Values estimated by a neural network for materials that may not exist (not calculations)

With ML-r²SCAN+rVV10 with HSE06 band edges, we obtain for a Cu$_2$CdSnS$_4$(001)/tetragonal BaTiO$_3$(110) heterostructure, fit 3 a valence band lineup (Cu$_2$CdSnS$_4$ measured from BaTiO$_3$) of 2.17 eV.